Task: estimate the ML-r²SCAN result for tetragonal AgFSrTe in P4/nmm.
Answer: conduction-band effective mass 0.27 m0

Q: What does ML-HSE06 with spin-orbit coupling where it matters, over all directions give for triclinic BaGa$_{2}$O$_{10}$Y$_{4}$ in P-1?
A: The conduction-band effective mass is 0.5 m0.

Task: estimate the ML-r2SCAN+rVV10 result for triclinic C$_{9}$H$_{14}$FCl$_{3}$ in P-1.
Answer: conduction-band effective mass 5 m0

Task: estimate the ML-r2SCAN+rVV10 result for monoclinic Br$_{3}$CdZn in C2/m.
Answer: conduction-band effective mass 0.4 m0

Q: What does ML-r²SCAN give for orthorhombic Ag$_{8}$Se$_{6}$Te in Pmn2$_{1}$?
A: The conduction-band effective mass is 0.4 m0.

Task: estimate the ML-r²SCAN result for monoclinic Cu$_{2}$F$_{8}$Pd in P2$_{1}$/c.
Answer: conduction-band effective mass 6 m0

Task: estimate the ML-r²SCAN result for orthorhombic CuH$_{3}$Na$_{2}$ in Cmce.
Answer: conduction-band effective mass 0.5 m0

Q: What does ML-r²SCAN give for rhombohedral Li$_{2}$Ni$_{3}$O$_{6}$ in R-3m?
A: The conduction-band effective mass is 1.6 m0.

Q: What does ML-r2SCAN+U give for orthorhombic B$_{2}$O$_{10}$Zn$_{5}$Zr in Pmc2$_{1}$?
A: The conduction-band effective mass is 0.4 m0.

Q: What does ML-r2SCAN+rVV10 give for Pu2AgF7 in C2/m?
A: The conduction-band effective mass is 20 m0.

Task: estimate the ML-r²SCAN result for Mg2Ga4TeSO12 in Cm.
Answer: conduction-band effective mass 1.0 m0

Task: estimate the ML-r2SCAN+U result for CsPb2Co2F11 in Imm2.
Answer: conduction-band effective mass 34 m0

Task: estimate the ML-r2SCAN+rVV10 result for Na6Y6ScTl3As2S18 in C2/m.
Answer: conduction-band effective mass 0.7 m0

Task: estimate the ML-r²SCAN result for tetragonal AlRh$_{2}$SbZr$_{2}$ in I-42d.
Answer: conduction-band effective mass 0.9 m0

Q: What does ML-r2SCAN+rVV10, without spin-orbit coupling, over all directions give for orthorhombic Cl$_{3}$GeTl in Pna2$_{1}$?
A: The conduction-band effective mass is 0.9 m0.

Q: What does ML-r²SCAN give for KCaMoReO8 in P2/c?
A: The conduction-band effective mass is 7 m0.